Machine-learning estimates, not calculations

t-ZrO2(001)/Bi2Al4O9(001) interface | surrogate r2SCAN+rVV10 | work of separation 0.58 J m⁻²
titanium aluminide (110)/ScPd3(100) interface | surrogate r2SCAN+rVV10 | work of separation 4.75 J m⁻²
PtCoO2(01-12)/thulium(0001) interface | surrogate r2SCAN+rVV10 | work of separation 4.72 J m⁻²
Fd-3m LaMg2(100) on Pm-3m TmAu(100) | surrogate r2SCAN+rVV10 | work of separation 2.38 J m⁻²
SiGe(110)/Ca3SnO(110) interface | surrogate r2SCAN+rVV10 | work of separation 1.59 J m⁻²
Ce(111) on MoC(10−11) (tungsten carbide structure) | surrogate r2SCAN+rVV10 (remark: this method has passed no lab check, and failed one on pairs that react) | work of separation 3.48 J m⁻²
TaNi2(001)/Cu2SnTe3(101) interface | surrogate r2SCAN+rVV10 | work of separation 2.51 J m⁻²
erbium(0001)/lithium tantalate (11-20) interface | surrogate r2SCAN+rVV10 (remark: this method failed a lab check: work of separation) | work of separation 2.47 J m⁻²
In(101) on CaO(110) (rock salt structure) | surrogate r2SCAN+rVV10 (remark: this method failed a lab check: a work of adhesion's change between two substrates) | work of separation 1.21 J m⁻²
β-Co(110)/Nb3Te4(10-10) interface | surrogate r2SCAN+rVV10 | work of separation 2.1 J m⁻²
Sr2Sn(100)/yttrium scandate (110) interface | surrogate r2SCAN+rVV10 | work of separation 1.64 J m⁻²
P6/mmm YSi2(10-10) on P-3m1 La2O3(0001) | surrogate r2SCAN+rVV10 (remark: this method failed a lab check: work of separation) | work of separation 0.92 J m⁻²
rhenium(0001)/lead iodide (0001) [4H polytype] interface | surrogate r2SCAN+rVV10 (remark: this method failed a lab check: work of separation) | work of separation 0.46 J m⁻²
tin(100)/scandium digermanide (010) interface | surrogate r2SCAN+rVV10 | work of separation 1.67 J m⁻²
YPt3(100)/CoPt(101) interface | surrogate r2SCAN+rVV10 | work of separation 3.43 J m⁻²
dicobalt boride (110)/XeF3(10-1) interface | surrogate r2SCAN+rVV10 (remark: this method failed a lab check: work of separation) | work of separation 3.57 J m⁻²
SrPd5(0001)/NdCd(110) interface | surrogate r2SCAN+rVV10 | work of separation 3.6 J m⁻²
zirconium digermanide (010)/potassium triselenide (010) interface | surrogate r2SCAN+rVV10 (remark: this method failed a lab check: work of separation) | work of separation 1.89 J m⁻²
PdCu3(110)/RbLuO2(10-14) interface | surrogate r2SCAN+rVV10 (remark: this method failed a lab check: work of separation) | work of separation 1.2 J m⁻²
Ti4O5(001)/potassium hexachloroplatinate (100) interface | surrogate r2SCAN+rVV10 (remark: this method failed a lab check: work of separation) | work of separation 1.52 J m⁻²
LaMg(110)/silica(100) (P4_12_12) interface | surrogate r2SCAN+rVV10 (remark: this method failed a lab check: work of separation) | work of separation 3.09 J m⁻²
TmTl(100)/aluminum(100) interface | surrogate r2SCAN+rVV10 | work of separation 2.28 J m⁻²
Hf(0001) on Bi2O3(010) (bismite structure) | surrogate r2SCAN+rVV10 (remark: this method failed a lab check: a work of adhesion's change between two substrates) | work of separation 2.77 J m⁻²
Pm-3m CuAu3(110) on Fm-3m YSe(100) | surrogate r2SCAN+rVV10 | work of separation 2.06 J m⁻²